Within ML-HSE06 + SOC, InAs1−xSbx (x = 0.0625)/In0.125Al0.625Ga0.25As0.4375Sb0.5625, (001) orientation, at the in-plane lattice constant of In0.375Al0.625As (remark: this method failed a lab check) is found to have a valence-band edge of InAs0.9375Sb0.0625 above that of In0.125Al0.625Ga0.25As0.4375Sb0.5625 of -0.02 eV.
Within ML-r2SCAN, the (11-21) surface of Al3Ag2Cd3 (space group P-62m) is found to have a DFT-r2SCAN adsorption energy of atomic fluorine of -1.63 eV.
Sr3Ge2P4 (space group P21/c, No. 14) was studied in ML-r2SCAN+rVV10, where its bulk modulus B equals 55 GPa.
The (01-18) surface of Sb8Re3 (space group R-3m) was studied in ML-r2SCAN+rVV10, where its E_vac − E_F equals 4.63 eV.